Surrogate-model predictions

When Ag on Hf's site next to Li on Hf's site in HfO2 [Pca21] is calculated with ML-estimated HSE06 hybrid DFT, the binding energy of the complex ((Ag_{Hf}–Li_{Hf})³⁻ from Ag_{Hf}²⁻ + Li_{Hf}⁻, positive = bound) is 0.89 eV. We ran surrogate HSE06 hybrid DFT on a defect pair of K in an interstitial position and Si-site Re (Kᵢ–Re_{Si}) in α-quartz silica [P3₂21] and found that its binding energy of the complex ((Re_{Si}–Kᵢ)³⁺ from Re_{Si}²⁺ + Kᵢ⁺, positive = bound) is -1.18 eV. We ran ML-estimated HSE06 hybrid DFT on a defect pair of C-site S and C-site Li (SC–LiC) in 3C-silicon carbide [F4̄3m] and found that its binding energy of the complex (neutral defects, positive = bound) is 2.41 eV. We ran ML-estimated HSE06 hybrid DFT on a defect pair of Ga-site Sr and Zn-site Mg (SrGa–MgZn) in IGZO (InGaZnO₄) [P2/m] (chemically ordered alloy) and found that its binding energy of the complex ((Mg_{Zn}–Sr_{Ga})⁺ from Mg_{Zn}⁰ + Sr_{Ga}⁺, positive = bound) is 0.06 eV.